Estimated by a model fitted to DFT

At the estimated HSE06 level, As on the F sublattice in the first coordination shell of substitutional K on the Ca site in fluorite CaF2 (remark: shallow levels aren't counted) shows a transition level above valence band (-1/-2) of 5.58 eV.
According to estimated HSE06, Hf occupying one Ga site as a nearest neighbour of the Cd-on-Ga substitution in wurtzite GaN (remark: shallow levels aren't counted) has a +1/0 level relative to the VBM of 0.07 eV.
At the ML-HSE06 level, a Si_Se substitution paired with a Cu_i interstitial in 2H-WSe2 (remark: shallow levels aren't counted) shows a (+1/0) level measured from the valence band maximum of 0.11 eV.
According to ML-predicted HSE06, a single Be atom replacing Hf and Mg occupying one Hf site on neighbouring sites in baddeleyite-type HfO2 (remark: shallow levels aren't counted) has a ε(0/-1) − E_V of 1.44 eV.
At the ML-HSE06 level, F on P's site next to Mg on In's site in zinc-blende InP (remark: shallow levels aren't counted) shows an energy of the 0/-1 transition above the valence band top of 1.24 eV.
According to surrogate HSE06, an O atom at an interstitial site beside Li substituting for Zr in monoclinic ZrO2 (remark: shallow levels aren't counted) has a -1/-3 level, VBM-referenced of 2.08 eV.
At the estimated HSE06 level, the N_i-Na_i pair in alpha-Al2O3 [R-3c] (remark: shallow levels aren't counted) shows a transition level above valence band (+3/+2) of 1.06 eV.
At the estimated HSE06 level, N at a C site next to an extra, interstitial Cl atom in C [Fd-3m] (remark: shallow levels aren't counted) shows a transition level for +1/0 relative to the VBM of 1.96 eV.
According to ML-HSE06, a nearest-neighbor pair of Zr substituting for W and substitutional Mg on the W sublattice in bulk 2H-WS2 (remark: shallow levels aren't counted) has a 0/-1 ionization level above the VBM of 0.09 eV.
At the ML-HSE06 level, a complex of Ca at a site normally held by Be and the I-on-O substitution at nearest-neighbour separation in wurtzite BeO (remark: shallow levels aren't counted) shows a ε(-1/-3) − E_V of 9.27 eV.
At the surrogate HSE06 level, an extra, interstitial Na atom beside interstitial Cl in silicon (remark: shallow levels aren't counted) shows a transition level above valence band (+1/0) of 0.86 eV.
At the ML-HSE06 level, the Nb_In-In_i pair in InGaZnO4 [P2/m] (an ordered alloy) (remark: shallow levels aren't counted) shows a ε(+2/+1) − E_V of 2.73 eV.
According to estimated HSE06, Ag on Si's site next to interstitial vanadium (V, which isn't a vacancy) in zinc-blende SiGe [F-43m] (an ordered alloy) (remark: shallow levels aren't counted) has a (2-/-) level relative to the valence band maximum of 1.07 eV.
According to estimated HSE06, a nearest-neighbor pair of an extra, interstitial Na atom and La on the Si site in orthorhombic Si2N2O (remark: shallow levels aren't counted) has a transition level above valence band (+2/+1) of 0.24 eV.
At the ML-HSE06 level, a complex of S substituting for C and Ta on the Si site in 4H-SiC (remark: shallow levels aren't counted) shows a +3/+2 charge-state transition energy above the VBM of 1.03 eV.